Rough figures, taken from calculations and perturbed at random

## monoclinic zirconia, Mg-Y pair (Mg$_\text{Zr}$–Y$_\text{Zr}$)
approximate HSE06 results
ε(0/1-) − E$_{v}$: 0.89 eV

## monoclinic hafnium oxide (P2$_{1}$/c), Lu-S pair (Lu$_\text{Hf}$–S$_\text{O}$)
approximate HSE06 results
remark: the host may rearrange around Lu_Hf–S_O(+5); Lu_Hf–S_O(+5) may not be converged; a level of Lu_Hf–S_O may be missing
ε(5+/3+) − E$_{v}$: 0.88 eV

## gallium arsenide (GaAs), Si-Sn pair (Si$_\text{Ga}$–Sn$_\text{Ga}$)
approximate HSE06 results
complex binding energy (energy released on pairing) for n-type limit, E$_{F}$ = E$_{c}$: -0.26 eV

## alumina (Al$_{2}$O$_{3}$) (R$\bar{3}$c), interstitial Mo (Mo$_\text{i}$) diffusion, corundum, doubly positive, unpaired electrons: 2
approximate r²SCAN results
remark: 1 of the search's elastic bands or relaxations gave no result, which could hide a lower path
migration energy along [0 0 1]: 2.85 eV

## 4H-silicon carbide, Ge-F pair (Ge$_\text{Si}$–F$_\text{i}$)
approximate HSE06 results
complex binding energy (energy released on pairing) for (Ge$_\text{Si}$–F$_\text{i}$)$^{1-}$ formed from Ge$_\text{Si}^{0}$ + F$_\text{i}^{1-}$: 0.45 eV